Surrogate-model predictions

formula & method & remark & result \\
\hline
film of W$_2$B (211) on Mg$_2$NF (001) & surrogate r2SCAN+rVV10 & this method failed a lab check: work of separation & work of interfacial separation 1.95 J/m2 \\
film of CdZnTe$_2$ (112) [zincblende (110)] on BaAu$_2$P$_4$ (001) & surrogate r2SCAN+rVV10 & - & work of interfacial separation 0.66 J/m2 \\
film of TiIr$_3$ (100) on Ta$_3$AlC$_2$ (0001) & surrogate r2SCAN+rVV10 & - & work of interfacial separation 6.85 J/m2 \\
Pnma NiGe(001) on P63/mmc AuSn(10-10) & surrogate r2SCAN+rVV10 & - & work of interfacial separation 1.64 J/m2 \\
film of Mo$_3$Al$_2$C (110) on ZrRh$_3$ (110) & surrogate r2SCAN+rVV10 & - & work of interfacial separation 4.98 J/m2 \\
film of LuPd (110) on TlBr (100) & surrogate r2SCAN+rVV10 & this method failed a lab check: work of separation & work of interfacial separation 0.86 J/m2 \\
P-3m1 ZrTe2(0001) on P3121 BiPO4(0001) & surrogate r2SCAN+rVV10 & this method failed a lab check: work of separation & work of interfacial separation 0.26 J/m2 \\
film of OsSb$_2$ (010) on LaRhO$_3$ (001) & surrogate r2SCAN+rVV10 & - & work of interfacial separation 1.86 J/m2 \\
film of Os (10$\bar{1}$0) on Ti$_5$Se$_4$ (110) & surrogate r2SCAN+rVV10 & - & work of interfacial separation 2.51 J/m2 \\
film of CaCN$_2$ (01$\bar{1}$2) on HgCdTe$_2$ (100) [zincblende (110)] & surrogate r2SCAN+rVV10 & - & work of interfacial separation 0.35 J/m2 \\
film of NbB (010) on Mo$_3$Te$_4$ (10$\bar{1}$1) & surrogate r2SCAN+rVV10 & - & work of interfacial separation 2.61 J/m2 \\
film of CoGe (001) on TiIr$_3$ (100) & surrogate r2SCAN+rVV10 & - & work of interfacial separation 4.87 J/m2 \\
film of Mo$_2$B (001) on monoclinic Al$_2$O$_3$ (100) & surrogate r2SCAN+rVV10 & this method failed a lab check: work of separation & work of interfacial separation 1.54 J/m2 \\
film of Bi$_2$Ru$_2$O$_7$ (111) on HfGe$_2$ (010) & surrogate r2SCAN+rVV10 & - & work of interfacial separation 3.47 J/m2 \\
film of CoAl (100) on HfIr$_3$ (100) & surrogate r2SCAN+rVV10 & - & work of interfacial separation 6.92 J/m2 \\
film of CuGaS$_2$ (110) on TmOI (001) & surrogate r2SCAN+rVV10 & - & work of interfacial separation 0.23 J/m2 \\
film of Rh$_2$P (111) on BaCu$_4$S$_3$ (010) & surrogate r2SCAN+rVV10 & this method failed a lab check: work of separation & work of interfacial separation 1.04 J/m2 \\
Pt$_3$Sn (111) coating on MgB-ended MgB$_2$ (10$\bar{1}$4) (aluminium diboride type) & surrogate r2SCAN+rVV10 & this method has passed no lab check, and failed one on pairs that react & work of separation (WoS) 2.94 J/m2 \\
film of Nb$_3$Sn (100) on AlB$_2$ (0001) & surrogate r2SCAN+rVV10 & - & work of interfacial separation 3.8 J/m2 \\
P21/m TaS3(10-2) on P63/mmc Ti(10-11) & surrogate r2SCAN+rVV10 & - & work of interfacial separation 3.47 J/m2 \\
film of SrY$_2$O$_4$ (001) on rhombohedral BaTiO$_3$ (11$\bar{2}$0) & surrogate r2SCAN+rVV10 & - & work of interfacial separation 1.55 J/m2 \\
film of β-W (111) on NbAs (101) & surrogate r2SCAN+rVV10 & - & work of interfacial separation 4.6 J/m2 \\
film of LuMg (111) on Nb (110) & surrogate r2SCAN+rVV10 & - & work of interfacial separation 2.67 J/m2 \\
film of Na (100) on MgAl$_2$O$_4$ (100) & surrogate r2SCAN+rVV10 & this method failed a lab check: work of separation & work of interfacial separation 1.6 J/m2 \\